Machine-learning estimates, not calculations

| crystal | space group | system | theory | remark | result |
|---|---|---|---|---|---|
| monoclinic ZrO₂ | P2₁/c, no. 14 | Naᵢ-Al_Zr associate | ML-estimated HSE06 | - | binding energy (positive if they attract) (between neutral defects) 5.18 eV |
| monoclinic Ga₂O₃ | - | Mo_Ga-Lu_Ga associate | ML-estimated HSE06 | - | binding energy (positive if they attract) (between neutral defects) 0.06 eV |
| wurtzite AlN | - | Nᵢ-Li_Al associate | ML-estimated HSE06 | shallow levels aren't counted | transition level above valence band (+2/+1) 0.89 eV |
| alpha-quartz GeO2 | P3121 | F on O's site next to Sc on Ge's site | surrogate HSE06 | - | binding energy (positive if they attract) (F_O(+1) + Sc_Ge(+1) → F_O–Sc_Ge(+2)) 0.65 eV |